Surrogate-model predictions

According to estimated r²SCAN+rVV10, a film of B2 ErMg(111) on hexagonal K$_3$Bi(0001) (remark: this method failed a lab check: work of separation) has a work of separation W$_{sep}$ of 0.8 J/m^2.
According to estimated r²SCAN+rVV10, a film of C15 PrMg$_2$(100) on cubic GaSb(100) (remark: this method failed a lab check: work of separation) has a work of separation W$_{sep}$ of 2.4 J/m^2.
At the estimated r²SCAN+rVV10 level, P63/mmc Os(10-11) on R-3c Zr3O(0001) shows a work of separation W$_{sep}$ of 5.9 J/m^2.
At the estimated r²SCAN+rVV10 level, a film of cubic SrHg(110) on cubic SiC$_2$N$_4$(110) (remark: this method failed a lab check: work of separation) shows a work of separation W$_{sep}$ of 1.2 J/m^2.